Approximate values from a learned model for materials that may not exist (not first-principles results).

According to ML-r²SCAN, the crystalline MoScC2–HfO2 interface (remark: a learned potential made the glass; this method failed a lab check) has an effective metal work function of 4.19 eV.
According to ML-r²SCAN, crystalline MoCrAg2 on amorphous HfO2 (remark: a learned potential made the glass; this method failed a lab check) has an effective metal work function of 4.00 eV.
At the ML-r²SCAN level, SrSi3 on amorphous HfO2 (remark: a learned potential made the glass; this method failed a lab check) shows an effective metal work function of 3.31 eV.
At the ML-r²SCAN level, the La3Mg–ZrO2 interface, with 4.5 O/nm² at the interface (remark: a learned potential made the glass; this method failed a lab check) shows an effective metal work function of 3.49 eV.
At the ML-r²SCAN level, the Co3Si–HfO2 interface (remark: a learned potential made the glass; this method failed a lab check) shows an effective metal work function of 4.26 eV.
According to ML-r²SCAN, the crystalline Ir3Ta–Al2O3 interface, with 4.5 O/nm² at the interface (remark: a learned potential made the glass; this method failed a lab check) has an effective metal work function of 5.26 eV.
According to ML-r²SCAN, Mo3Pt on amorphous ZrO2 (remark: a learned potential made the glass; this method failed a lab check) has an effective metal work function of 4.17 eV.
At the ML-r²SCAN level, the crystalline Nb3WC4–HfO2 interface (remark: a learned potential made the glass; this method failed a lab check) shows an effective metal work function of 4.14 eV.